According to ML-r2SCAN+rVV10, a-In₁₆Se₈₁Te₃ (remark: a learned potential made the glass) has an energy of formation of -0.15 eV per atom.

At the ML-r2SCAN+rVV10 level, amorphous Zn56La44 oxynitride with 22% N (remark: a learned potential made the glass) shows an energy of formation of -2.23 eV per atom.

According to ML-r2SCAN+rVV10, a-As₄₁Si₃₀Te₂₉ (remark: a learned potential made the glass) has an energy of formation of 0.07 eV per atom.

At the ML-r2SCAN+rVV10 level, amorphous Cu94Sr6 oxide (remark: a learned potential made the glass) shows an energy of formation of -1.12 eV per atom.

At the ML-r2SCAN+rVV10 level, a-As₁₁In₂₅Te₆₄ (remark: a learned potential made the glass) shows an energy of formation of -0.15 eV per atom.

At the ML-r2SCAN+rVV10 level, amorphous In71Zn16B13 oxide (remark: a learned potential made the glass) shows an energy of formation of -1.85 eV per atom.

At the ML-r2SCAN+rVV10 level, a-Si₀.₆₁Al₀.₃₉OxNy (N/(N+O) = 0.38) (remark: a learned potential made the glass) shows an energy of formation of -2.25 eV per atom.

At the ML-r2SCAN+rVV10 level, a-Al₂O₃-La₂O₃-MgO (30.5 mol% MgO and 24.6 mol% La₂O₃, balance Al₂O₃) (remark: a learned potential made the glass) shows an energy of formation of -3.35 eV per atom.